To the reader: each result here is what a machine-learned model estimates the named functional would give, not a calculation or measurement. Some random noise has been added.

For one S atom in an interstitial position and La occupying one Ge site on neighbouring sites in SiGe (remark: all defects neutral), the defect-pair binding energy expected from estimated HSE06 is about 1.90 eV.
In this work, the defect-pair binding energy for substitutional Ca next to Mo at an interstitial site in Si (Fd-3m) (remark: all defects neutral) at the estimated HSE06 level is 2.8 eV.
At the estimated HSE06 level, the binding energy (neutral pair relative to its separate neutral parts, positive if bound) for interstitial Ta in the first coordination shell of O on a host lattice site in silicon is 2.7 eV.
The pair binding energy (energy of the isolated neutral defects minus that of the neutral pair) that estimated HSE06 assigns to one Mg atom in place of a host Si atom in the first coordination shell of substitutional Nb on the Si site in SiGe, ordered as zinc blende (the real alloy is random) is about 1.0 eV.
Q: What is the estimated HSE06 pairwise binding energy for Cd on the Si sublattice adjacent to Ni substituting for Si in SiGe, ordered as zinc blende (the real alloy is random) (remark: all defects neutral)? A: 0.12 eV.
For the first-neighbour pair formed by a single Y atom replacing Ge and Ru at a site normally held by Ge in SiGe (F-43m), the pairing energy (isolated neutral defects minus neutral pair, positive if bound) expected from estimated HSE06 is 1.22 eV.
Based on estimated HSE06, the interstitial detachment energy (cost of moving the added interstitial far from the cluster, all species neutral) for the complex formed when the vanadium interstitial joins a vacancy whose nearest neighbours include two Bi in germanium is estimated at 1.8 eV.
For germanium with a single Mn interstitial sitting right next to the Ag_i defect, the pair binding strength (energy by which the neutral pair lies below its separate neutral constituents) at the estimated HSE06 level of theory is about 0.52 eV.
For a system consisting of interstitial S trapped by the dopant-decorated vacancy S3V in Ge (remark: all defects neutral), the estimated HSE06 incremental interstitial binding energy is 2.2 eV.
For Zn at a site normally held by Ge with a single Sc atom replacing Ge as its nearest neighbour in SiGe (F-43m), the binding energy (cost of moving the two defects far apart, all species neutral) at the estimated HSE06 level of theory is 0.8 eV.
Using estimated HSE06, we find that the pairwise binding energy for an interstitial Cu atom and a substitutional H atom side by side in silicon (remark: all defects neutral) is about 3.09 eV.
Method: estimated HSE06; property: pair binding energy (energy of the isolated neutral defects minus that of the neutral pair); structure: a single Cr interstitial and the Ag_i defect side by side in Ge; value: 0.53 eV.
If estimated HSE06 is used for a dopant-vacancy complex of composition SeN2V in germanium, the resulting overall cluster binding energy (all species neutral, positive when more stable than the fully separated parts) is 5.72 eV.
We consider a vacant site bordered by four C in substitutional positions in germanium after capturing one H atom in an interstitial position, for which the estimated HSE06 trapping energy (energy released when the neutral cluster binds one more neutral interstitial) is 3.2 eV.
Estimated incremental binding energy (separate cluster and interstitial minus the combined complex, all neutral) for the H interstitial bound to a single Bi3V defect in silicon (estimated HSE06): 2.4 eV.
